Estimated by a model fitted to DFT

Compound, Functional, Remark, Ideal work of separation [J m⁻²]
film of LiAlSi(110) (F-43m) on HfO2(110) (Fm-3m), ML-r2SCAN+rVV10, -, 1.4
I-42d SiO2(101) on R-3m Ba3P2O8(0001), ML-r2SCAN+rVV10, -, 0.6
Ni(001)/rock salt-type HfN(110), ML-r2SCAN+rVV10, "this method has passed no lab check, and failed one on pairs that react", 4
Pnma HfSi(110) on P-4m2 HgCdTe2(112) [zincblende (110)], ML-r2SCAN+rVV10, this method failed a lab check: work of separation, 1.2
RuAl(110)/anti-anatase-type Mo2N(101), ML-r2SCAN+rVV10, "this method has passed no lab check, and failed one on pairs that react", 4
R-3c CaCO3(10-11) on Pna21 CdP2(110), ML-r2SCAN+rVV10, -, 0.8
film of PdHg(110) (P4/mmm) on Dy(0001) (P63/mmc), ML-r2SCAN+rVV10, -, 2.8
film of Li(100) (Im-3m) on MgAl2O4(100) (Fd-3m), ML-r2SCAN+rVV10, this method failed a lab check: work of separation, 1.9
film of MnGa(001) (P4/mmm) on Ta3AlC2(0001) (P63/mmc), ML-r2SCAN+rVV10, -, 4.7
P-4m2 CdZnTe2(112) [zincblende (110)] on P42/mnm MgF2(110), ML-r2SCAN+rVV10, -, 0.5
film of ZrC(100) (Fm-3m) on Ar(100) (Fm-3m), ML-r2SCAN+rVV10, this method failed a lab check: work of separation, 0.2
film of LaCuO2(01-12) (R-3m) on Na3OCl(100) (Pm-3m), ML-r2SCAN+rVV10, -, 0.8